Please note that all values here are machine-learned estimates of the indicated method's results, not actual calculations or measurements. Some random noise has been added.

[estimated r2SCAN+rVV10] The interfacial work of separation (both surfaces relaxed, impurity retained by the one that binds it more strongly) for CuPd(110)/PtCoO2(01-12) (delafossite structure) with Cr impurities at 5.8e14 cm⁻² between film and substrate (remark: this method has passed no lab check, and failed one on pairs that react) is 2.5 J/m2.
In estimated r2SCAN, the work of separation (relaxed, with the impurity staying on whichever surface gives the lower energy) associated with Au(001) in contact with X2 oxyorthosilicate-type Y2SiO5(-111) across an interface containing 6.6e14 B atoms per square centimetre (remark: not checked against measurements) is about 0.9 J/m².
According to estimated r2SCAN+rVV10, the work of separation after relaxation for LiF(001) (rock salt structure) coated with CuAu(101), with Cl at a dose of 1.3e15 cm^-2 at the boundary (remark: this method failed a lab check: a work of adhesion's change between two substrates) equals about 0.3 J/m².
Based on estimated r2SCAN, the interfacial work of separation for a layer of Os(0001) on a substrate of ε-TaN-type TaN(10-11) with N at an areal density of 9.9 nm^-2 sandwiched between them (remark: not checked against measurements) is estimated at 1.36 J/m2.
According to estimated r2SCAN+rVV10, the film-substrate work of separation (including relaxation, with the impurity remaining on the surface where it is more stable) for Sc(0001) on B-ended HfB2(0001) (aluminium diboride structure) with B impurities at 1.2e15 cm⁻² where the two meet (remark: this method has passed no lab check, and failed one on pairs that react) equals about 4.4 J/m².
If you need the film-substrate work of separation (including relaxation, with the impurity remaining on the surface where it is more stable) for Bi(0001) bonded to CuAl2-type Ta2Si(101) with 7.4e14 atoms/cm² of F in between (remark: this method has passed no lab check, and failed one on pairs that react), estimated r2SCAN+rVV10 gives 0.5 J/m².
With estimated r2SCAN+rVV10, the relaxed film-substrate work of separation for a layer of W(110) on a substrate of Si-ended 312 MAX-type Ti3SiC2(0001) with 4.9e14 atoms/cm² of Cl sandwiched between them (remark: this method has passed no lab check, and failed one on pairs that react) is 1.8 J/m².
Method: estimated r2SCAN; property: separation energy per unit area (after relaxation, impurity kept on the side that minimizes the energy); structure: an interface holding S at an areal density of 12.2 nm^-2 between Ru(0001) and MoO3(100) (molybdite structure) (remark: not checked against measurements); value: about 0.28 J/m².
Based on estimated r2SCAN+rVV10, the relaxed interfacial work of separation for the Rh(001)/BaWO4(001) (scheelite structure) stack with 9.5 atoms of N per square nanometre between the layers (remark: this method failed a lab check: a work of adhesion's change between two substrates) is estimated at 0.53 J/m².
For Pb(111)/Si-ended caesium chloride-type RuSi(111) with 10.7 atoms/nm² of S between film and substrate (remark: this method has passed no lab check, and failed one on pairs that react), the estimated r2SCAN+rVV10 relaxed separation work is 0.9 J/m2.
The estimated r2SCAN data give the interfacial work of separation for Mg-ended KMgF3(001) (cubic perovskite structure) coated with CuZn(110), with Cl impurities at 9.6e14 cm⁻² at the boundary (remark: not checked against measurements) as 0.1 J/m2.
Using estimated r2SCAN+rVV10, we find that the work of separation (relaxed, with the impurity staying on whichever surface gives the lower energy) for Au(001) deposited over Cl at a dose of 8.8e14 cm^-2 on MgO(001) (rock salt structure) (remark: this method failed a lab check: a work of adhesion's change between two substrates) is 1.1 J/m2.
The short answer is that the estimated r2SCAN relaxed work of separation for the Ag(111)-on-rutile-type RuO2(110) interface carrying H at 3.4 atoms per nm² (remark: not checked against measurements) is 0.9 J/m2.
If estimated r2SCAN+rVV10 is used for the Re(0001)/MnP-type PdSi(011) junction incorporating F at a dose of 8.9e14 cm^-2 (remark: this method has passed no lab check, and failed one on pairs that react), the resulting interfacial work of separation is 0.58 J/m².
Within the estimated r2SCAN+rVV10 approximation, the relaxed separation energy per unit area for the interface between Ir(111) and MoB2(10-14) (rhombohedral MoB2 structure) containing 4.3e14 Cl atoms per square centimetre (remark: this method has passed no lab check, and failed one on pairs that react) takes the value 1.0 J/m2.
This section concerns V-ended SrVO3(001) (cubic perovskite structure) covered first with 1.4e15 atoms/cm² of Cl and then with Sb(0001) (remark: this method has passed no lab check, and failed one on pairs that react), whose relaxed separation work (lower of the values for leaving the impurity on the film or on the substrate) in estimated r2SCAN+rVV10 is 1.54 J/m2.
